Rough figures, taken from calculations and perturbed at random

Q: What does approximate r2SCAN give for Sb on interstitial sites carrying total charge -1 in YF3 (orthorhombic) (remark: The r2SCAN search in 64 sites also met a path whose top is at only about 0.5 eV; The lowest form's or the saddle's largest moves, in the smaller cell and then in HSE06, add up to over 0.8 Å, so HSE06's value is less sure)?
A: The migration barrier (within the (0 1 0) plane) is 0.76 eV.

Task: estimate the approximate HSE06 result for Al on Si's site next to Zn on Si's site in diamond cubic Si (Fd-3m).
Answer: 0/-1 level relative to the VBM -0.32 eV

Q: What does approximate HSE06 give for nitrogen on the oxygen site next to a silicon atom occupying a hafnium site in monoclinic HfO2?
A: The binding energy with pair and constituents neutral is 0.87 eV.

Q: What does approximate r2SCAN give for the +1 state of In atom at an interstitial site in La2O3 (P-3m1) (hexagonal)?
A: The migration energy (within the (0 0 1) plane) is 0.56 eV.

Task: estimate the approximate HSE06 result for F at a site normally held by S next to Ta substituting for Mo in bulk 2H-MoS2.
Answer: neutral-state association energy 1.07 eV

Task: estimate the approximate HSE06 result for the 1NN complex of a single F atom replacing O with a single O vacancy in Hf0.5Zr0.5O2 in hafnia's polar orthorhombic form, with Hf and Zr in alternate (001) planes.
Answer: binding energy with pair and constituents neutral 0.01 eV

Q: What does approximate HSE06 give for the F_O-Mg_Si pair in low quartz (SiO2) (remark: the host may rearrange around F_O–Mg_Si(+1); the host may rearrange around Mg_Si(0))?
A: The charge-conserving binding energy for F_O(+1) + Mg_Si(0) → F_O–Mg_Si(+1) is 2.06 eV.

Task: estimate the approximate HSE06 result for the N_O-V_O pair in α-Al2O3.
Answer: transition level for +2/+1 relative to the VBM 2.07 eV

Q: What does approximate HSE06 give for C on O's site next to Y on Zr's site in monoclinic ZrO2 (P21/c)?
A: The association energy for C_O(0) + Y_Zr(-1) → C_O–Y_Zr(-1) is 0.5 eV.

Task: estimate the approximate HSE06 result for the first-neighbour pair formed by F substituting for O and one S atom in place of a host O atom in beta-Ga2O3 (remark: the host may rearrange around F_O–S_O(+5); F_O–S_O(+5) may not be converged; S_O(+4) may not be converged; the host may rearrange around S_O(+4)).
Answer: binding energy with the Fermi level at the host's own trapped hole's level -1.07 eV

Q: What does approximate HSE06 give for one N atom in place of a host C atom and a single O atom replacing C side by side in 3C-SiC?
A: The neutral-state association energy is -0.36 eV.

Q: What does approximate HSE06 give for Si on Al's site next to a vacancy of Al in wurtzite AlN?
A: The transition level above valence band (-1/-2) is 2.61 eV.